Neural-network predictions for known or invented materials (not first-principles results).

ML-r²SCAN run on In4GeS7 (space group Pc), (010) surface, from the bulk band edges finished: valence band maximum below the vacuum level = 6.22 eV
ML-r²SCAN run on GdCrO3 (space group Pnma), (101) surface, from the bulk band edges finished: valence band maximum below the vacuum level = 4.74 eV
ML-r²SCAN run on Sr2Zr3O8 (space group P-1), (001) facet, from the bulk band edges finished: valence band maximum below the vacuum level = 5.84 eV
ML-r²SCAN run on gallium antimonate (space group I41md), (100) facet, from the bulk band edges finished: valence band maximum below the vacuum level = 8.22 eV
ML-r²SCAN run on MgSb4 (space group P21/c), (102) facet, from the bulk band edges finished: valence band maximum below the vacuum level = 4.54 eV
ML-HSE run on SrBi2Se6 (space group P63/mcm), (21-32) facet, from the bulk band edges finished: valence band maximum below the vacuum level = 5.58 eV
ML-HSE run on C2H5KN3O3PU2 (space group P-1), (01-1) facet, from the bulk band edges finished: valence band maximum below the vacuum level = 4.66 eV
ML-r²SCAN run on RbNa4LiAg2S4 (space group P21), (10-3) facet, from the bulk band edges finished: valence band maximum below the vacuum level = 3.98 eV
ML-HSE run on Ca3AsPH9C5N3 (space group Pnma), (121) surface, from the bulk band edges finished: valence band maximum below the vacuum level = 5.44 eV
ML-r²SCAN run on Cs2LiAlAs2 (space group Ibam), (110) facet, from the bulk band edges finished: valence band maximum below the vacuum level = 2.08 eV
ML-r2SCAN+rVV10 run on KMo2Br11 (space group P-1), (001) surface, from the bulk band edges finished: valence band maximum below the vacuum level = 6.68 eV
ML-HSE run on La4Y6Sb3O21 (space group P63/mmc), (0001) facet, from the bulk band edges finished: valence band maximum below the vacuum level = 4.09 eV
ML-HSE run on CuBi2F8 (space group P21/c), (010) surface, from the bulk band edges finished: valence band maximum below the vacuum level = 9.11 eV
ML-HSE run on Na4Fe2Mo3O14 (space group R3m), (11-20) surface, from the bulk band edges finished: valence band maximum below the vacuum level = 7.89 eV
ML-HSE run on RhGaF6 (space group P-4n2), (001) facet, from the bulk band edges finished: valence band maximum below the vacuum level = 10.14 eV
ML-HSE run on Cs4V2O7 (space group P-3m1), (0001) facet, from the bulk band edges finished: valence band maximum below the vacuum level = 5.56 eV
ML-HSE run on cadmium diarsenide (space group Pna21), (010) facet, from the bulk band edges finished: valence band maximum below the vacuum level = 5.06 eV
ML-HSE run on K7Er8ScSe15S2 (space group C2/m), (010) surface, from the bulk band edges (remark: 4f levels left out) finished: valence band maximum below the vacuum level = 5.12 eV
ML-HSE run on ZrVO4 (space group I41/a), (001) facet, from the bulk band edges finished: valence band maximum below the vacuum level = 6.81 eV
ML-r²SCAN run on CaLaAgS3 (space group Cmcm), (111) facet, from the bulk band edges finished: valence band maximum below the vacuum level = 5.41 eV
ML-HSE run on Cs3Sr3GaGeSe3S4 (space group P-1), (001) facet, from the bulk band edges finished: valence band maximum below the vacuum level = 3.80 eV
ML-HSE run on AgPb4O4Cl (space group P4/n), (110) facet, from the bulk band edges finished: valence band maximum below the vacuum level = 5.43 eV
ML-HSE run on TlBI4 (space group P21/c), (001) facet, from the bulk band edges finished: valence band maximum below the vacuum level = 6.61 eV
ML-r2SCAN+U run on KRb3Ta2Sb2O12 (space group Fm-3m), (331) surface, from the bulk band edges finished: valence band maximum below the vacuum level = 6.05 eV